Predictions of a model fitted to DFT for materials that may not exist:

We ran ML-r2SCAN+rVV10 with HSE06 band edges on a VFeSb(100) [F-43m]/ZnSiO3(110) [C2/c] stack and found that its barrier height for holes going from VFeSb to ZnSiO3 is 3.40 eV.
We ran ML-r2SCAN+rVV10 with HSE06 band edges on a NaF(100) [Fm-3m]/LiRhO2(0001) [R-3m] stack, lattice match 2 and found that its barrier height for holes going from NaF to LiRhO2 is -4.03 eV.
When non-crystalline Si0.56Sr0.38La0.06O1.59 is calculated with an ML model of a learned potential, the mass density is 3.51 g cm⁻³.
We ran ML-r2SCAN+rVV10 with HSE06 band edges on a zinc-site vacancy (VZn) in defect chalcopyrite ZnAl2Te4 (in the growth regime where the defect forms most readily) (remark: further charges may be stable) and found that its defect formation energy E^f for a mid-gap Fermi level is 0.37 eV.
When a neutral calcium-site vacancy (VCa) in Ca2SbGaO5 (space group Ima2) (calcium chemical potential at its upper limit) is calculated with ML-r2SCAN+U, the E_f is 7.06 eV.
When Pb2TmSbO6 (space group C2/m) is calculated with ML-r2SCAN, the high-frequency dielectric constant ε∞ (r2SCAN) is 5.34.
When PbTiO3/BaTiO3 on CaSnO3(001) is calculated with an ML model of a dielectric-dependent hybrid+SOC (remark: this method failed a lab check), the barrier height for electrons going from PbTiO3 to BaTiO3 is -0.06 eV.
When CdRe4SnS8O8 (space group C2/c) is calculated with ML-HSE06, the estimated band gap Eg is 2.47 eV.
When ordered Mg0.25Cd0.75O (space group P-43m) is calculated with ML-r2SCAN+rVV10, quasi-harmonic to first order, the αV/3 at 300 K (r2SCAN) is 2.5 ppm/°C.
When SrAl2O4 (space group C2) is calculated with ML-r2SCAN+rVV10 (remark: without LO-TO splitting), the highest-frequency Γ mode without LO–TO splitting is 911 cm⁻¹.
When tantalum dissolved at low concentration in Co (space group P63/mmc) is calculated with ML-r2SCAN, the ΔH_sol (elemental solute reference) is -0.21 eV.
When YCu11Al (space group C2/m) is calculated with ML-r2SCAN, the bulk modulus B0 is 138 GPa.
When ZrNb2C (space group Cmcm) is calculated with ML-r2SCAN, the bulk modulus B0 is 183 GPa.
When the (10-10) surface plane of Ba3LuTe5 (space group P63/mcm) is calculated with ML-r2SCAN+rVV10, the work function φ is 2.56 eV.
When a WS2(0001) [P63/mmc]/CaCd2As2(0001) [P-3m1] stack is calculated with ML-r2SCAN+rVV10 with HSE06 band edges, the barrier height for holes going from WS2 to CaCd2As2 is -1.09 eV.
When LaSc3Ti8Rh4 (space group R-3m) is calculated with ML-r2SCAN, the formation enthalpy is -0.42 eV/atom.